Co3ZnN2 (001) surface (space group C2/m)
functional: ML-r²SCAN
adsorption energy of CO calculated with the r²SCAN functional: -1.12 eV

Te3B (001) surface (space group Pnma)
functional: ML-RPBE
O adsorption energy (RPBE): 1.43 eV

Th2PdC (010) surface (space group Cmcm)
functional: ML-RPBE
N adsorption energy (RPBE): -1.39 eV

NiCoIr2O6 (space group I41/amd), (101) surface
functional: ML-r²SCAN
meta-GGA (r2SCAN) adsorption energy for *H: -0.91 eV

La4Sc3Al3As9 (space group Cmcm), (011) surface
functional: ML-RPBE
O adsorption energy (RPBE): -1.97 eV

CaNi4Sn (111) surface (space group F-43m)
functional: ML-RPBE
N adsorption energy (RPBE): -0.48 eV

Ce4SmTbTa2N8 (space group C2), (20-1) surface
functional: an ML model of the study of adsorption in HSE06+D4 (starting from r²SCAN's structures)
adsorption energy of sulfur from HSE06 with the D4 dispersion correction: -2.59 eV

CaTm2Te4 (space group P2/m), (10-1) surface
functional: ML-RPBE
H adsorption energy (RPBE): 1.17 eV

Lu2Mn3O7 (010) surface (space group Pnnm)
functional: ML-RPBE
O adsorption energy (RPBE): 1.21 eV

BeAl6GaAsO14 (space group P21/m), (112) surface
functional: an ML model of the study of adsorption in HSE06+D4 (starting from r²SCAN's structures)
adsorption energy of fluorine from HSE06 with the D4 dispersion correction: -0.12 eV

GeBe2 (111) surface (space group Fd-3m)
functional: ML-RPBE
H adsorption energy (RPBE): 0.07 eV

Ti3Si (010) surface (space group Cmcm)
functional: an ML model of the study of adsorption in HSE06 (starting from r²SCAN's structures)
HSE06 adsorption energy of OH: -2.25 eV

SrPd2As2 (30-2) surface (space group P21/c)
functional: an ML model of the study of adsorption in HSE06+D4 (starting from r²SCAN+rVV10's structures)
adsorption energy of hydrogen from HSE06 with the D4 dispersion correction: -0.10 eV

Zn3Au (111) surface (space group Pm-3m)
functional: ML-RPBE
OH adsorption energy (RPBE): 0.14 eV

AlTa3 (space group P4/nmm), (001) surface
functional: ML-RPBE
O adsorption energy (RPBE): -1.78 eV

ordered LaGe0.5Si0.5 (111) surface (space group Amm2)
functional: an ML model of the study of adsorption in HSE06 (starting from r²SCAN's structures)
hydrogen adsorption energy calculated with the HSE06 hybrid functional: -0.56 eV

Ba3ZrO5 (110) surface (space group Pnma)
functional: ML-RPBE
OH adsorption energy (RPBE): 0.42 eV

ordered Ba0.5Sr0.5Pt5 (103) surface (space group Pmmm)
functional: ML-RPBE
O adsorption energy (RPBE): 0.37 eV

TbFeAs4 (space group I4/mmm), (111) surface
functional: ML-RPBE
H adsorption energy (RPBE): -0.04 eV

DyRuIn3 (100) surface (space group Pm-3m)
functional: ML-r²SCAN
adsorption energy of CO calculated with the r²SCAN functional: -2.17 eV

RhPtGe4 (111) surface (space group P4/mmm)
functional: ML-RPBE
OH adsorption energy (RPBE): 0.02 eV

Sc3TaMn5 (0001) surface (space group R-3)
functional: ML-RPBE
CO adsorption energy (RPBE): -2.43 eV

Ag6ZnGa2 (space group C2/m), (110) surface
functional: ML-RPBE
S adsorption energy (RPBE): -0.56 eV

OsSeS (space group P213), (100) surface
functional: an ML model of the study of adsorption in HSE06+D4 (starting from r²SCAN's structures)
adsorption energy of oxygen from HSE06 with the D4 dispersion correction: 1.19 eV